ML-r2SCAN+U+rVV10 predicts that the (010) surface plane of GeO7N2 (Fdd2) has an ionization energy of 8.70 eV. ML-r2SCAN meta-GGA predicts that the (010) surface of KBiSe2 (Fdd2) has an ionization energy of 4.74 eV. ML-r2SCAN+U gives the (010) surface plane of Be2MnF6 (beryllium manganese fluoride) (C2/c) an ionization energy of 7.33 eV. ML-r2SCAN meta-GGA predicts that the (110) surface plane of AgZn7In16O32 (silver zinc indium oxide) (P-43m) has an ionization energy of 5.80 eV. ML-r2SCAN+rVV10 gives the (11-20) surface of InAlS3 (P61) an ionization energy of 6.43 eV. ML-r2SCAN+rVV10 predicts that the (151) surface of GaH2CN3 (Fdd2) has an ionization energy of 6.01 eV. ML-r2SCAN+rVV10 predicts that the (11-20) surface of PbHfS3 (R3c) has an ionization energy of 6.02 eV. ML-r2SCAN+rVV10 predicts that the (111) surface plane of Mg2MnH6 (magnesium manganese hydride) (Fm-3m) has an ionization energy of 3.57 eV. ML-r2SCAN meta-GGA predicts that the (001) surface plane of TiTaVIr3Ge2Bi (Cm) has an ionization energy of 4.11 eV. ML-r2SCAN meta-GGA gives the (311) surface of CdCa26O27 (F-43m) an ionization energy of 3.65 eV. ML-r2SCAN+rVV10 gives the (10-11) surface plane of ZrSi2O6 (P-31m) an ionization energy of 7.56 eV. ML-r2SCAN meta-GGA predicts that the (010) surface plane of CuMg2GaS4 (copper magnesium gallium sulfide) (Pmn21) has an ionization energy of 5.47 eV.